Surrogate-model predictions

4H-SiC, migration of the As interstitial, q=+1 by ML-estimated r²SCAN → migration barrier 2.46 eV
Y3Al5O12 in Ia-3d, Mo migration by the interstitial mechanism, garnet, charge +2 by ML-r²SCAN → migration barrier 1.24 eV
zincblende BAs, migration of the Br interstitial, q=-1 by ML-predicted r²SCAN → migration barrier 1.43 eV
YOF in R-3m, Fe migration by the interstitial mechanism, rhombohedral, charge +2 by surrogate HSE06 → migration barrier 2.22 eV